{"compound": "Al", "space_group": "P63/mmc", "system": "dilute Ni solute", "method": "ML-DFT-r2SCAN", "solution energy relative to the elemental solute [eV]": -0.82}
{"compound": "tetragonal La2Ga7Mg", "space_group": "P-4m2, no. 115", "method": "ML-DFT-r2SCAN", "Drude plasma frequency [eV]": 4.25}
{"compound": "monoclinic ZrP4", "space_group": "C2/c, no. 15", "system": "neutral v(P), P-rich", "method": "ML-DFT-r2SCAN", "E_f [eV]": 1.61}
{"compound": "orthorhombic ScTaP", "space_group": "Pmmn, no. 59", "method": "ML-r²SCAN, quasi-harmonic to first order", "direction-averaged linear expansion coefficient αL(300 K) computed with the r2SCAN functional [ppm/°C]": 7.6}
{"compound": "tetragonal Mn2MoO6", "space_group": "P4_2/mnm, no. 136", "method": "ML-DFT-r2SCAN", "E_f [eV per atom]": -2.04}
{"compound": "LaBe9V6Si9", "space_group": "P1", "method": "ML-DFT-r2SCAN", "room-temperature resistivity [micro-ohm cm]": 61}
{"compound": "BiP2IrO10", "space_group": "Cmmm", "method": "ML-DFT-PBEsol", "shear modulus of elasticity [GPa]": 44.1}
{"compound": "monolayer α-In2Se3 (tetrahedral In down) on Ir(111)", "method": "ML-r²SCAN+rVV10", "unrelaxed separation energy per unit area [J/m^2]": 0.91}
{"compound": "Ir2FeWO6", "space_group": "C2/m", "method": "ML-DFT-HSE06", "estimated energy band gap [eV]": 1.02}
{"compound": "hexagonal ErSb", "space_group": "P6_3/mmc, no. 194", "method": "ML-DFT-PBEsol", "shear modulus of elasticity [GPa]": 36.4}
{"compound": "cubic PdCdCu", "space_group": "F-43m, no. 216", "system": "(110) facet", "method": "ML-DFT-r2SCAN", "surface formation energy [J/m^2]": 1.11}
{"compound": "Hg8Ge5O14", "space_group": "R-3c", "system": "carriers: electrons", "method": "ML-HSE06 with spin-orbit coupling where it matters, over all directions", "average electron effective mass [m_e]": 0.53}
{"compound": "YB12 on InP(110)", "method": "ML-DFT-r2SCAN", "specific interfacial energy [J/m^2]": 1.63}
{"compound": "junction between K0.5Na0.5Ta0.75Nb0.25O3 and SrxPb1−xHfO3 (x = 0.5), pseudomorphic on Ba0.5Pb0.5Zr0.5Ge0.5O3(001)", "method": "an ML model of a dielectric-dependent hybrid + SOC", "remark": "this method failed a lab check", "conduction band offset ΔEc (positive if lower in K0.5Na0.5Ta0.75Nb0.25O3) [eV]": 1.45}
{"compound": "Hf3GeO8", "space_group": "Immm", "system": "Ge and Hf on each other's sites, charge: 0", "method": "ML-DFT-r2SCAN", "E_f (close antisite pair) [eV]": 0.67}
{"compound": "cubic BaTh31", "space_group": "Pm-3m, no. 221", "system": "(210) facet", "method": "ML-DFT-r2SCAN", "energy of adsorption of CO (r²SCAN meta-GGA) [eV]": -3.06}
{"compound": "ThSe2(101) [Pnma]/RbIO3(11-20) [R3m] interface", "method": "ML-r²SCAN+rVV10 with HSE06 band edges", "valence band offset ΔEv (positive if lower in RbIO3) [eV]": 1.90}
{"compound": "orthorhombic Zr8SiGa2", "space_group": "Immm, no. 71", "method": "ML-DFT-r2SCAN", "Drude plasma frequency [eV]": 2.54}
{"compound": "MgTa2O6(100) [P4_2/mnm]/MgB9N(0001) [R-3m]", "method": "ML-r²SCAN+rVV10", "remark": "this method failed a lab check", "separation work [J/m^2]": 1.73}
{"compound": "orthorhombic ScIrGe", "space_group": "Pnma, no. 62", "system": "(112) facet", "method": "ML-DFT-r2SCAN", "surface formation energy [J/m^2]": 1.70}
{"compound": "CoSi2 contact on 4H-SiC(000-1)", "method": "ML-r²SCAN with HSE06 band edges", "remark": "this method failed a lab check", "electron Schottky barrier [eV]": 1.34}
{"compound": "orthorhombic CeCu2Si", "space_group": "Cmcm, no. 63", "method": "ML-DFT-r2SCAN", "estimated energy band gap [eV]": 0.00}
{"compound": "In0.25Ga0.75As/Al0.625Ga0.375As0.8125Sb0.1875 on In0.6875Ga0.3125P(001)", "method": "ML-HSE06 + SOC", "remark": "this method failed a lab check", "valence band offset ΔEv (positive if lower in Al0.625Ga0.375As0.8125Sb0.1875) [eV]": 0.11}
{"compound": "Au(111) [Fm-3m]/NiGe(101) [Pnma]", "method": "ML-r²SCAN+rVV10", "remark": "this method failed a lab check", "separation work [J/m^2]": 2.50}